Rough figures, taken from calculations and perturbed at random

Calculations on the Si_Al-Si_Al complex in θ-Al2O3 with approximate HSE06 yield a neutral-state association energy of 1.07 eV.
With approximate HSE06, we obtain for a complex of a calcium atom occupying a hafnium site and an oxygen vacancy in monoclinic HfO2 a fixed-charge binding energy (q = 0) of 1.52 eV.